Q: What does ML-HSE give for Sb2O5 in P4/nmm?
A: The predicted energy gap is 1.99 eV.

Q: What does ML-HSE give for substitutional magnesium on the carbon site in Y4C7 in P21/c (remark: further charges may be stable)?
A: The transition level ε(1+/0) measured from the VBM is 0.50 eV.

Q: What does ML-r²SCAN give for Zr0.58B0.42 glass (remark: a learned potential made the glass; the modulus is about 15% above a fully relaxed glass's)?
A: The modulus of elasticity in tension is 141 GPa.

Q: What does ML-r2SCAN, quasi-harmonic to first order give for Mg6CoO7 in R-3?
A: The direction-averaged linear expansion coefficient α_L(300 K) computed with the r2SCAN functional is 10.6 10⁻⁶/K.

Q: What does ML-r²SCAN give for Co4Ni7Cu in Pm?
A: The elastic shear modulus is 96 GPa.

Task: estimate the ML-r²SCAN result for Sr4La5ZnCu6Ge10 in Ibam.
Answer: compression modulus 68 GPa

Q: What does ML-r2SCAN+rVV10 give for LaTe(100) (Fm-3m) covered by Ta2GaC(0001) (P63/mmc) (remark: this method failed a lab check)?
A: The ideal work of separation (W_sep) is 2.17 J m⁻².

Task: estimate the ML-HSE06+SOC result for GaAs/GaAs1−xPx (x = 0.125), strained to InP (001) (remark: this method failed a lab check).
Answer: valence band offset (GaAs relative to GaAs0.875P0.125) 0.02 eV

Task: estimate the ML-DD-RSH-CAM result for substitutional magnesium on the aluminum site in Al2AsN in I-42d (remark: further charges may be stable).
Answer: transition level ε(0/1-) measured from the VBM 0.51 eV

Q: What does ML-r²SCAN give for Ti3Pt2C2 in R-3m?
A: The compression modulus is 220 GPa.

Task: estimate the ML-HSE result for C on O's site in In(NO3)3 in Cc (remark: further charges may be stable).
Answer: transition level ε(0/1-) measured from the VBM 3.86 eV

Task: estimate the ML-HSE result for tellurium yttrium aluminum oxynitride glass (Y/(Te+Y+Al) = 0.19, Al/(Te+Y+Al) = 0.09, N/(N+O) = 0.08) (remark: a learned potential made the glass).
Answer: predicted electronic band gap taking tail states into account 3.43 eV

Q: What does ML-r2SCANh give for InGa2As3 in Cmm2?
A: The static dielectric constant ε_0 is 13.6.

Q: What does ML-r²SCAN give for crystalline Mo3ZrN4/a-ZrO2 (remark: a learned potential made the glass)?
A: The unrelaxed work of separation is 2.47 J m⁻².

Task: estimate the ML-r²SCAN result for ZrW/a-ZrO2 (remark: a learned potential made the glass).
Answer: unrelaxed work of separation 3.84 J m⁻²

Task: estimate the ML-r²SCAN result for ZrV2B6 in P6/mmm.
Answer: predicted energy gap 0.00 eV